{"formula": "Sr5V3O13", "sg": "P63/m", "xc": "ML-r²SCAN+U and HSE06", "high-frequency dielectric constant": 3.18}
{"formula": "Ge(001)–V3Sb interface", "xc": "ML-r2SCAN", "areal energy density of the interface [J m⁻²]": 0.98}